Estimates from a network trained on simulations for real and hypothetical materials.

[ML-r2SCAN] TaTi8BiO14 (Pbam, no. 55): ΔEf = -2.94 eV per atom
[ML-r2SCAN+rVV10] C13H14Br2CoN2 (Imm2, no. 44) (remark: without LO-TO splitting): highest phonon wavenumber at q = 0 (without LO–TO splitting) = 3361 cm⁻¹
[ML-r2SCAN+rVV10] amorphous In72Zn15Si13 oxide (remark: a learned potential made the glass): Young's modulus E = 101 GPa
[ML-r2SCAN on a learned potential's paths] Ti3FePt12 (P4/mmm, no. 123), Ti vacancy diffusion, path: the easiest: migration energy barrier = 2.56 eV